Compound, Space group, Case, Functional, Remark, Result
ZrAl2P2S2, P-3m1, -, ML-r2SCAN, -, rigidity modulus 19.5 GPa
TiO2, Pbcn, interstitial O, ML-r2SCAN with HSE06 band edges, further charges may be stable, (0/1+) defect level above the top of the valence band 1.40 eV
InAlSnO4, Pc, -, ML-r2SCAN+rVV10, -, B_0 64 GPa
Hf2O(AsO4)2, C2/m, -, ML-HSE06, -, ε_∞ 3.14
Sm2Ga2Te, R-3m, -, ML-r2SCAN, -, ω_p 2.56 eV
amorphous Ga0.44Y0.32La0.24Ox, -, -, an ML model of a learned potential, -, volumetric mass density 5.06 g/cm^3
Si2Te3Se, I-4, -, ML-r2SCAN, -, valence-band hole effective mass 1.07 m_e
Ca2ThO4, Pbam, -, ML-r2SCAN, -, m_e* 0.63 m_e
"a-Hf–Mg–Zr–Si–O–N (14.1 at.% Hf, 10 at.% Mg, 9.1 at.% Zr, 8.3 at.% Si, 29.2 at.% O and 29.2 at.% N)", -, -, ML-r2SCAN with HSE06's shift, a learned potential made the glass; this method failed a lab check, predicted optical band gap E_g from the Tauc plot 3.49 eV
TiMnVCr, Pnma, -, "ML-r2SCAN, quasi-harmonic to first order", -, α_V/3 at room temperature (r2SCAN) 11.4 ppm/K
a-GeSiTeS (atomic ratio Ge:Si:Te:S = 18:6:6:70), -, -, an ML model of a learned potential, -, volumetric mass density 2.41 g/cm^3
EuGd2TmTe6, Pnma, -, ML-HSE06, 4f levels left out, predicted E_g 0.20 eV
Sc3Fe9Ge3O19, P-43m, (221) surface, ML-r2SCAN, -, work function Φ 4.13 eV
La4Ti2ThTe8, P2, -, ML-r2SCAN+rVV10, -, rigidity modulus 30.5 GPa
amorphous Ta47Si40Y13 oxide, -, -, an ML model of a learned potential, -, volumetric mass density 4.99 g/cm^3
Au2ZnSn, Pmmn, -, ML-r2SCAN, -, predicted E_g 0.00 eV